Estimates, from a fitted model

# ML-estimated formation enthalpy [eV per atom]; ML-estimated Debye θ [K]
CsCuS: -0.90 150
NiTe4: -0.13 200
Ni₃Te₀.₂₅Se₀.₇₅O₆: -1.21 500
CsTlC₂H₂O₄: -1.10 170
Sc₃O: -1.65 450
AgHF₂: -1.38 170
Y₂Pt₂O₇: -2.26 450
I4₁/amd TaI₄: -0.53 110
P4/nmm HoCrNO: -2.14 400
BaBi₂C₂S₈: -0.52 190
InCl₃: -1.40 170
Bi2BrO3F5: -1.41 210
La2I4O5: -2.03 200
KBrO₂F₂: -1.14 210
Mg₂SbH₃O₆: -1.96 570
PtFe2: -0.15 290